Machine-learning estimates, not calculations

{"compound": "YSe(100) deposited on PdSi(011)", "method": "surrogate r2SCAN+rVV10", "work of separation W_sep [J/m²]": 1.79}
{"compound": "C2/m Ni3Sn4(100) on I4/mcm AgAuF4(110)", "method": "surrogate r2SCAN+rVV10", "remark": "this method failed a lab check: work of separation", "work of separation W_sep [J/m²]": 1.65}
{"compound": "Pb(111) coating on zircon-structured HfSiO₄(100)", "method": "surrogate r2SCAN+rVV10", "remark": "this method failed a lab check: a work of adhesion's change between two substrates", "work of separation W_sep [J/m²]": 0.39}
{"compound": "P6/mmm HfB2(10-11) on R-3m B6P(10-11)", "method": "surrogate r2SCAN+rVV10", "remark": "this method failed a lab check: work of separation", "work of separation W_sep [J/m²]": 2.91}
{"compound": "WB₂(0001) deposited on Ge₂As₂Te₅(0001)", "method": "surrogate r2SCAN+rVV10", "remark": "this method failed a lab check: work of separation", "work of separation W_sep [J/m²]": 2.17}
{"compound": "cubic CuI(111)A deposited on hexagonal CdSe(101̄0)", "method": "surrogate r2SCAN+rVV10", "work of separation W_sep [J/m²]": 0.48}
{"compound": "NaMgF₃(101) deposited on hexagonal GaN(112̄0)", "method": "surrogate r2SCAN+rVV10", "work of separation W_sep [J/m²]": 1.52}
{"compound": "Ga₄GeO₈(001) deposited on MgRh₂O₄(100)", "method": "surrogate r2SCAN+rVV10", "work of separation W_sep [J/m²]": 2.06}
{"compound": "B₆P(101̄1) deposited on MgRh₂O₄(110)", "method": "surrogate r2SCAN+rVV10", "work of separation W_sep [J/m²]": 3.6}
{"compound": "WC(101̄1) deposited on Cu₂ZnSiS₄(010)", "method": "surrogate r2SCAN+rVV10", "remark": "this method failed a lab check: work of separation", "work of separation W_sep [J/m²]": 1.86}
{"compound": "Er(0001) deposited on YbPd(111)", "method": "surrogate r2SCAN+rVV10", "work of separation W_sep [J/m²]": 2.81}
{"compound": "Fm-3m HgPo(110) on R-3c LaCuO3(11-20)", "method": "surrogate r2SCAN+rVV10", "work of separation W_sep [J/m²]": 1.3}
{"compound": "Hf₃Si₂(111) deposited on Mo(110)", "method": "surrogate r2SCAN+rVV10", "work of separation W_sep [J/m²]": 4.45}
{"compound": "VNi₃(112) deposited on As(0001)", "method": "surrogate r2SCAN+rVV10", "work of separation W_sep [J/m²]": 2.04}
{"compound": "MgO(100) deposited on SrF₂(111)", "method": "surrogate r2SCAN+rVV10", "work of separation W_sep [J/m²]": 0.43}
{"compound": "Fe(110) deposited on IrF₃(101̄4)", "method": "surrogate r2SCAN+rVV10", "remark": "this method failed a lab check: work of separation", "work of separation W_sep [J/m²]": 3.17}
{"compound": "VNi₃(001) deposited on NiB(111)", "method": "surrogate r2SCAN+rVV10", "work of separation W_sep [J/m²]": 4.81}
{"compound": "P63/mmc NbSe2(0001) on I-42d CuInSe2(101)", "method": "surrogate r2SCAN+rVV10", "remark": "this method failed a lab check: work of separation", "work of separation W_sep [J/m²]": 0.33}
{"compound": "BaZnF₄(010) deposited on LaInO₃(001)", "method": "surrogate r2SCAN+rVV10", "work of separation W_sep [J/m²]": 1.07}
{"compound": "Fe₂O₃(0001) deposited on RbLuSe₂(0001)", "method": "surrogate r2SCAN+rVV10", "work of separation W_sep [J/m²]": 0.68}
{"compound": "P21/c TaON(100) on Pna21 CdP2(010)", "method": "surrogate r2SCAN+rVV10", "work of separation W_sep [J/m²]": 0.67}
{"compound": "Tb(101̄1) deposited on TmIn₃(110)", "method": "surrogate r2SCAN+rVV10", "work of separation W_sep [J/m²]": 2.52}
{"compound": "monoclinic MoO₂(010) deposited on Ge₂As₂Te₅(0001)", "method": "surrogate r2SCAN+rVV10", "remark": "this method failed a lab check: work of separation", "work of separation W_sep [J/m²]": 0.31}
{"compound": "SrSb₂O₆(101̄2) deposited on SrZnF₄(001)", "method": "surrogate r2SCAN+rVV10", "work of separation W_sep [J/m²]": 1.22}
{"compound": "YCuS₂(100) deposited on tetragonal GeO₂(110)", "method": "surrogate r2SCAN+rVV10", "work of separation W_sep [J/m²]": 1.52}
{"compound": "Ce(001) coating on scheelite-structured HfGeO₄(001)", "method": "surrogate r2SCAN+rVV10", "remark": "this method failed a lab check: a work of adhesion's change between two substrates", "work of separation W_sep [J/m²]": 2.89}
{"compound": "Co₃O₄(110) deposited on YPtSb(110)", "method": "surrogate r2SCAN+rVV10", "work of separation W_sep [J/m²]": 2.56}
{"compound": "Pm-3m ZrRu(110) on P-6m2 ZrTe(10-10)", "method": "surrogate r2SCAN+rVV10", "work of separation W_sep [J/m²]": 1.84}
{"compound": "Pmn21 Ag3AsS4(110) on Pna21 ZnSiN2(100)", "method": "surrogate r2SCAN+rVV10", "work of separation W_sep [J/m²]": 1.11}
{"compound": "ZrSi(010) deposited on YbHg(110)", "method": "surrogate r2SCAN+rVV10", "work of separation W_sep [J/m²]": 2.12}
{"compound": "Y(0001) coating on ζ-Fe2N-structured Mo₂C(101)", "method": "surrogate r2SCAN+rVV10", "remark": "this method has passed no lab check, and failed one on pairs that react", "work of separation W_sep [J/m²]": 3.68}
{"compound": "Na₂O(111) deposited on RbSmS₂(112̄0)", "method": "surrogate r2SCAN+rVV10", "work of separation W_sep [J/m²]": 0.55}